# A fitted model's guesses for real and hypothetical materials (not simulated directly)

a Pt2NiSn(111) slab (Fmmm) was studied in ML-BEEF-vdW, on RPBE's structures, where its OOH adsorption energy (BEEF-vdW) equals 3.59 eV.

an ordered TiGe0.75Si0.25(014) slab (P2_1/m) was studied in ML-RPBE, where its N adsorption energy (RPBE) equals -0.87 eV.

a BaCaHgBi2(102) slab (Amm2) was studied in ML-RPBE, where its O adsorption energy (RPBE) equals -0.34 eV.

a Fe2Co3Sn(010) slab (C2/m) was studied in ML-RPBE, where its CH3 adsorption energy (RPBE) equals 0.69 eV.

a TiWC2(10-14) slab (R-3m) was studied in ML-RPBE, where its H adsorption energy (RPBE) equals 0.09 eV.

a Ba4AuP2(121) slab (Imma) was studied in ML-RPBE, where its N adsorption energy (RPBE) equals 0.06 eV.

Within ML-RPBE, a Na3CuTi2Sb2O12(100) slab (P-1) is found to have a H adsorption energy (RPBE) of -2.15 eV.

a ZrTi2CuBPt3(111) slab (Pm-3m) was studied in ML-BEEF-vdW, on RPBE's structures, where its E_ads(H) from BEEF-vdW equals -0.56 eV.

The (10-12) surface of V5Al3N (P63/mcm) was studied in ML-BEEF-vdW, on RPBE's structures, where its E_ads(S) from BEEF-vdW equals -2.93 eV.

Within an ML model of the study of adsorption in HSE06 (starting from r2SCAN's structures), the (11-1) surface of MgMn3Rh4 (P2/m) is found to have an oxygen adsorption energy calculated with the HSE06 hybrid functional of -0.44 eV.

Within ML-r2SCAN, a Mg2Pd2In(201) slab (P4/mbm) is found to have an E_ads of NH3 (r2SCAN) of -0.80 eV.

a Cs4RuO4(001) slab (C2/m) was studied in ML-r2SCAN, where its E_ads of OH (r2SCAN) equals -0.63 eV.

a Sc2S3(11-20) slab (R-3c) was studied in an ML model of the study of adsorption in HSE06 (starting from r2SCAN's structures), where its HSE06 adsorption energy of CO equals -0.52 eV.

Within ML-RPBE, a Ni3TlSi(10-10) slab (P6_3/mmc) is found to have a Cl adsorption energy (RPBE) of -0.85 eV.

Within ML-r2SCAN, the (110) surface of Ti6TaPd9 (P4/mmm) is found to have an E_ads of H2O (r2SCAN) of -0.96 eV.

a BaTh3CN3(100) slab (Pm-3m) was studied in ML-RPBE, where its S adsorption energy (RPBE) equals -2.48 eV.

a CuPt(CP)4(001) slab (Cmcm) was studied in ML-r2SCAN, where its ΔE_F* (r2SCAN) equals -0.22 eV.

Within an ML model of the study of adsorption in HSE06+D4 (starting from r2SCAN's structures), the (110) surface of La4Zn2SnO10 (Fd-3m) is found to have a HSE06+D4 adsorption energy of hydrogen of -1.11 eV.

Within ML-RPBE, an IrRu6Zn5(010) slab (Cmmm) is found to have a H adsorption energy (RPBE) of -0.41 eV.

Within ML-RPBE, an Y5CoSe4(301) slab (I4/m) is found to have a N adsorption energy (RPBE) of -1.28 eV.

Within ML-RPBE, a Li2CuTaTe4(001) slab (P-42m) is found to have a H adsorption energy (RPBE) of 1.16 eV.

a V2PtSi2(301) slab (P4/mbm) was studied in ML-RPBE, where its CH3 adsorption energy (RPBE) equals 0.32 eV.

a Ni2BAlTe4(001) slab (I-42m) was studied in ML-r2SCAN, where its ΔE_H* (r2SCAN) equals 0.00 eV.

a LiScHfZrS6(100) slab (C2) was studied in an ML model of the study of adsorption in HSE06 (starting from r2SCAN+rVV10's structures), where its HSE06 adsorption energy of CO equals -0.51 eV.